# Learned estimates of DFT results for known or invented materials (not calculations)

According to ML-r²SCAN+rVV10, sodium lutetium sulfide (0001) with an iron rhodium (100) overlayer (remark: this method failed a lab check) has a work of separation of 0.75 J/m2.
At the ML-r²SCAN+rVV10 level, Bi2OS2 (001) with a tetragonal yttrium disilicide (001) overlayer (remark: this method failed a lab check) shows a work of separation of 0.71 J/m2.
At the ML-r²SCAN+rVV10 level, cobalt disilicide (110) with a silver (110) overlayer (remark: this method failed a lab check) shows a work of separation of 2.33 J/m2.
At the ML-r²SCAN+rVV10 level, Cd2GeAs4 (100) with a HoRh (110) overlayer (remark: this method failed a lab check) shows a work of separation of 2.01 J/m2.